Machine-learning estimates, not calculations

A nearest-neighbor pair of Zn in place of one Al atom and a Nb atom occupying an Al site in wurtzite AlN in P63mc was studied in ML-predicted HSE06, where its charge-conserving binding energy for Nb_Al(+1) + Zn_Al(-1) → Nb_Al–Zn_Al(0) equals 0.71 eV. Aluminum substituting for silicon paired with an O_i interstitial in β-Si3N4 in P63/m was studied in estimated HSE06 (remark: shallow levels aren't counted), where its +1/0 ionization level above the VBM equals 0.15 eV. Within ML-estimated HSE06, the N_O-C_i pair in monoclinic ZrO2 in P21/c (remark: shallow levels aren't counted) is found to have a transition level above valence band (+7/+3) of 0.76 eV. F at an interstitial site and the Si interstitial on neighbouring sites in silicon was studied in surrogate HSE06, where its equilibrium binding energy at mid-gap equals 1.8 eV. Within ML-HSE06, interstitial Cr [+3] in HfZrO4 (ordered ferroelectric) is found to have a kinetic barrier to long-range diffusion of 2.71 eV. Within ML-estimated hybrid DFT (HSE06), a defect pair of chlorine replacing carbon and a vanadium interstitial defect in 3C-SiC in No. 216 (remark: shallow levels aren't counted) is found to have a transition level ε(+/2+) measured from the VBM of 1.55 eV. The nearest-neighbour configuration of In on the Ce sublattice and substitutional Zn on the Ce site in ceria (CeO2) in Fm-3m was studied in estimated HSE06 (remark: shallow levels aren't counted), where its position of the 0/-1 level above the VBM equals 0.93 eV. Ta_Ga with a neighbouring V_Ga in the -4 charge state in GaP in F-43m (zinc-blende) was studied in ML-r2SCAN, where its hopping barrier for long-range diffusion equals 2.2 eV. Within surrogate hybrid DFT (HSE06), N on O's site next to interstitial vanadium (V, which isn't a vacancy) in cubic Y2O3 in Ia-3 (remark: shallow levels aren't counted) is found to have a donor level (+/0) above Ev of 3.8 eV. O on the Zn sublattice paired with a single Fe interstitial at nearest-neighbour distance in wurtzite ZnO was studied in surrogate HSE06 (remark: shallow levels aren't counted), where its E(+1/0) − E_VBM equals 1.55 eV. The Mg_C-F_i pair in C in Fd-3m was studied in ML-predicted HSE06, where its binding energy (positive if they attract) (between neutral defects) equals 4.57 eV. Y in place of one Hf atom paired with a Na atom at an interstitial site in monoclinic HfO2 in P21/c was studied in ML-predicted HSE06 (remark: shallow levels aren't counted), where its energy of the -1/-2 transition below the conduction band bottom equals 0.03 eV. A nearest-neighbor pair of Si in place of one Al atom and Cu replacing an Al atom in rhombohedral LaAlO3 in R-3c was studied in estimated HSE06 (remark: shallow levels aren't counted), where its CBM-referenced depth of ε(+2/+1) equals 5.08 eV. The Ti-on-Al substitution with F substituting for O as its nearest neighbour in θ-Al2O3 was studied in ML-predicted HSE06 (remark: shallow levels aren't counted), where its ε(+1/0) referenced to the valence band edge equals 4.73 eV. Within ML-predicted HSE06, one Be atom in an interstitial position adjacent to Nb occupying one Be site in wurtzite BeO in P63mc (remark: shallow levels aren't counted) is found to have a ε(+4/+3) − E_V of 2.33 eV. As on the Ti sublattice next to one Be atom in an interstitial position in tetragonal SrTiO3 was studied in estimated HSE06, where its pair binding energy for a Fermi level at the conduction band's bottom equals 0.36 eV. Br substituting for N paired with a Ga_i interstitial in wurtzite GaN was studied in ML-estimated HSE06, where its binding energy (positive if they attract) (Br_N(0) + Ga_i(+1) → Br_N–Ga_i(+1)) equals 0.48 eV. A complex of the K_Mg substitutional defect and an interstitial Cr atom at nearest-neighbour separation in rock-salt MgO was studied in estimated HSE06 (remark: shallow levels aren't counted), where its transition level below conduction band (0/-1) equals 1.09 eV. A La atom occupying a Sn site paired with N in place of one O atom in α-SnO was studied in surrogate HSE06, where its binding energy for La_Sn(+1) + N_O(-1) → La_Sn–N_O(0) equals 0.36 eV. Within estimated r2SCAN, the interstitial F atom with charge -1 in zinc-blende GaSb is found to have an activation energy for migration of 0.9 eV. Within ML-HSE06, C replacing an O atom paired with Sr substituting for Sc in cubic Sc2O3 is found to have an energy released by the reaction C_O(+2) + Sr_Sc(-1) → C_O–Sr_Sc(+1) of 0.99 eV. Within estimated HSE06, the +2 state of Si(i) in CdTe in F-43m (zinc-blende) is found to have a kinetic barrier to long-range diffusion of 0.82 eV. Within surrogate HSE06, K at an interstitial site and Sn on the In sublattice side by side in zinc-blende InP in F-43m is found to have a neutral binding energy of -0.28 eV. Within ML-HSE06, Ba on In's site next to Si on In's site in bixbyite In2O3 in Ia-3 is found to have a binding energy of the neutral pair of 2.81 eV. Cl on O's site next to Na on Si's site in HfSiO4 in I41/amd was studied in surrogate HSE06 (remark: shallow levels aren't counted), where its transition level above valence band (+1/0) equals 1.28 eV. Within ML-HSE06, interstitially diffusing C [+2] in SiGe (ordered zinc-blende) is found to have a migration energy of 0.92 eV. Within ML-HSE06, the 1NN complex of B on the Ga sublattice with B on the Ga sublattice in monoclinic Ga2O3 (remark: shallow levels aren't counted) is found to have a transition level for +1/0 relative to the VBM of 0.94 eV. Within estimated HSE06, Ta on Si's site next to interstitial O in sinoite (Si2N2O) (remark: shallow levels aren't counted) is found to have a -1/-3 level, VBM-referenced of 6.07 eV. Y_Ti bound to a nearest-neighbour Ti vacancy in charge state -5 in TiO2 (rutile) was studied in ML-predicted r2SCAN, where its migration enthalpy equals 1.96 eV. Within surrogate HSE06, the As_O substitutional defect adjacent to Si at an interstitial site in α-quartz SiO2 (remark: shallow levels aren't counted) is found to have a location of ε(+3/+2) above the valence band edge of 0.73 eV. Ge migration by the interstitial mechanism in ZrSiO4 in I41/amd (zircon-type, charge 0) was studied in surrogate r2SCAN, where its hopping barrier for long-range diffusion equals 0.38 eV. Ga interstitial in charge state +1 in AlAs in F-43m (zinc-blende) was studied in ML-HSE06, where its migration enthalpy equals 1.24 eV.